| Compound | Symmetry | Theory | Result |
|---|---|---|---|
| CeAg3Te3 | R-3, rhombohedral | ML-r²SCAN and r²SCAN+rVV10 | electronic permittivity 10.1 |
| magnesium selenide | I41md, tetragonal | ML-DFT-r2SCAN | electronic permittivity by r2SCAN 4.10 |
| K5Na2LiCa9Si20 | P-1, triclinic | ML-DFT-r2SCAN | electronic permittivity by r2SCAN 9.5 |
| rubidium hexafluoroarsenate | R-3, rhombohedral | ML-DFT-HSE06 | electronic permittivity 1.92 |
| La4AlBiTe4O10 | P312, trigonal | ML-DFT-r2SCAN | electronic permittivity 7.34 |
| cadmium chromate | P31c, trigonal | ML-DFT-r2SCAN | electronic permittivity 3.75 |
| Zr3Ti2GeO12 | I41/a, tetragonal | ML-DFT-r2SCAN | electronic permittivity 5.25 |
| Sr35ZnO36 | P3m1, trigonal | ML-r²SCAN0 | electronic permittivity 3.13 |
| Ra2AgScO4 | P4/mmm | ML-DFT-r2SCAN | electronic permittivity 4.55 |
| La2NbO5 | Cm, monoclinic | ML-DFT-r2SCAN | electronic permittivity 5.36 |
| Cd2Ga6HgS12 | C2/m, monoclinic | ML-DFT-HSE06 | electronic permittivity 5.38 |
| La3PrB16O30 | P21 | ML-r²SCAN and PBEsol+U | electronic permittivity 3.11 |